Crystal, Symmetry, System, Functional, Remark, Result
BaSF, C2/m, (10-1) surface, ML-r²SCAN+rVV10, -, predicted E_gap at the surface 2.72 eV
amorphous Hf64Ti22Lu14 oxide, -, -, ML-r²SCAN with HSE06's shift, a learned potential made the glass; this method failed a lab check, refractive index at 633 nm 2.137
Na4AlRhO4F2, Cc, -, ML-DFT-r2SCAN, -, B 73 GPa
Gd3RhZn2, "P4/mmm, #123", -, ML-DFT-r2SCAN, -, interconnect figure of merit ρλ 17.1 ×10⁻¹⁶ Ω m²
Tl11VFe2PbCl22, "P312, #149", -, ML-r²SCAN+U+rVV10, -, ab-plane effective electron mass 25.1 mₑ
K2MoSe4, "I-42m, #121", -, ML-DFT-r2SCAN, -, volume 31.1 Å3/atom
SrMnWO6, P-1, -, ML-r²SCAN+U, -, vl 5.43 km/s
Co6Ge2Al, "P6/mmm, #191", -, ML-DFT-r2SCAN, -, optical absorption per unit volume of a small spherical particle in water between 400 and 700 nm 17.2 μm²/μm³
Zn4InCd, "F-43m, #216", -, ML-DFT-r2SCAN, -, absorptive part of the interband relative permittivity at 1 eV 73
Ca2MgZnAs2O8F2, C2/c, -, ML-DFT-r2SCAN, -, "predicted smallest direct band-gap energy Eg,dir 4.65 eV"
MoCoB4, "P6/mmm, #191", -, ML-DFT-r2SCAN, -, root-mean-square Fermi velocity 4.08 ×10⁵ m/s
La2Pt2Al, P-3m1, -, ML-DFT-r2SCAN, -, dip reflectance 37.2 %
Mg5Rb2Al, "P63/mmc, #194", -, ML-DFT-r2SCAN, -, reflectivity for light of wavelength 450 nm 67.3 %
MgCdZn2Se4, I-42m, Cr on Mg's site, ML-DFT-HSE06, further charges may be stable, acceptor level (0/1-) below Ec 0.15 eV
Ga2GeSb, "I-42d, #122", -, ML-r²SCAN+rVV10, -, elastic constant C44 23.0 GPa
Na3Li3NpTlO6, "P-1, #2", -, ML-r²SCAN shifted to the HSE06 gap, -, predicted absorption onset relative to the band gap 0.178 eV